{"compound": "Al3CuPdNiMn3", "space_group": "Pc", "method": "ML-r2SCAN", "resistivity times mean free path along worst axis [×10⁻¹⁶ Ω m²]": 27.0}
{"compound": "Ti2Fe9Ag", "space_group": "P4/mmm", "method": "ML-r2SCAN", "resistivity times mean free path along worst axis [×10⁻¹⁶ Ω m²]": 23.5}
{"compound": "La-Mg-In-Ga compound La12MgIn9Ga17", "space_group": "R-3", "method": "ML-r2SCAN", "resistivity times mean free path along worst axis [×10⁻¹⁶ Ω m²]": 40.6}
{"compound": "Mg-Cu-Rh compound Mg4Cu3Rh", "space_group": "P4/mmm", "method": "ML-r2SCAN", "resistivity times mean free path along worst axis [×10⁻¹⁶ Ω m²]": 12.3}
{"compound": "ErNi2Sn3Ge3", "space_group": "P63/mmc", "method": "ML-r2SCAN", "resistivity times mean free path along worst axis [×10⁻¹⁶ Ω m²]": 26.8}
{"compound": "zirconium rhodium arsenide ZrRh2As4", "space_group": "Fddd", "method": "ML-r2SCAN", "resistivity times mean free path along worst axis [×10⁻¹⁶ Ω m²]": 46.1}
{"compound": "Co3Ga3Ac10Si6Ge6", "space_group": "Cmcm", "method": "ML-r2SCAN", "resistivity times mean free path along worst axis [×10⁻¹⁶ Ω m²]": 108}
{"compound": "Rh3Cu3Mn6Ca6N5", "space_group": "P4/mmm", "method": "ML-r2SCAN", "resistivity times mean free path along worst axis [×10⁻¹⁶ Ω m²]": 158}
{"compound": "hafnium aluminum gallium carbide HfAl3Ga2C2", "space_group": "P3m1", "method": "ML-r2SCAN", "resistivity times mean free path along worst axis [×10⁻¹⁶ Ω m²]": 168}
{"compound": "AlRhB", "space_group": "Cmcm", "method": "ML-r2SCAN", "resistivity times mean free path along worst axis [×10⁻¹⁶ Ω m²]": 26.0}
{"compound": "Nb-Pd-Bi compound NbPd6Bi", "space_group": "P4/mmm", "method": "ML-r2SCAN", "resistivity times mean free path along worst axis [×10⁻¹⁶ Ω m²]": 19.5}
{"compound": "Ti-Sn-Ir compound Ti6SnIr", "space_group": "R-3m", "method": "ML-r2SCAN", "resistivity times mean free path along worst axis [×10⁻¹⁶ Ω m²]": 28.3}